Sr16BeZn7P16 (P1), P on Zn's site by ML-r2SCAN+rVV10 with HSE06 band edges (remark: further charges may be stable) → (0/1-) defect level above the top of the valence band 0.83 eV
LaPuN2I (P21/m) by ML-HSE → electronic part of the relative permittivity (εel) 6.43
Zr2AlGe3 (Amm2) by ML-GGA-PBEsol → resistivity ρ at 300 K 24.1 uOhm cm
Cs4Au3Sb8 (I-42m) by ML-r2SCAN+rVV10 → estimated energy gap 0.24 eV
Au2Cr3O12 (C2/m) by ML-r2SCAN+U → me* 3.4 m0
V3B2 on GaAs(001) by ML-r²SCAN → γ_int 1.50 J/m^2
amorphous Al59Zr29P7Sr5 oxide by ML-r2SCAN with HSE06's shift (remark: a learned potential made the glass; this method failed a lab check) → estimated Tauc bandgap Eg 5.57 eV
amorphous germanium indium aluminum oxide (Ge0.56In0.34Al0.1O1.78) by ML-r2SCAN+rVV10 (remark: a learned potential made the glass) → elastic modulus 87 GPa
PtSb/ZnO(0001) interface by ML-r2SCAN with HSE06 band edges (remark: this method failed a lab check) → Ec − EF at the interface -0.30 eV
In0.1875Al0.125Ga0.6875As/Al0.625Ga0.375As0.5P0.5 heterostructure grown on GaP(001) by ML-HSE06 with spin–orbit coupling (remark: this method failed a lab check) → ΔEc (Al0.625Ga0.375As0.5P0.5 relative to In0.1875Al0.125Ga0.6875As) -0.10 eV
CaBeSi2S6 (I4/mcm), (101)-oriented surface by ML-RPBE → RPBE-calculated adsorption energy E_ads for CO -0.35 eV
ZrRuSi/AlN(10-10) interface by ML-r2SCAN with HSE06 band edges (remark: this method failed a lab check) → Ec − EF at the interface 2.67 eV
YAgSnSe3 (Pnma), point defect V_Se, in the growth that favours it most by ML-r2SCAN with HSE06 band edges (remark: further charges may be stable) → ΔHf (EF = E_VBM + Eg/2) 2.03 eV
MgP2 (P4_32_12), point defect Zn_P, in the growth that favours it most by ML-r2SCAN with HSE06 band edges (remark: further charges may be stable) → ΔHf (EF = E_VBM + Eg/2) 2.28 eV
Sb/GaAs(110) interface by ML-r²SCAN → γ_int 0.61 J/m^2
a-SiON (40 at.% Si, 19.8 at.% O and 40.2 at.% N) by ML-r2SCAN+rVV10 (remark: a learned potential made the glass) → formation energy per atom (E_form) -1.59 eV/atom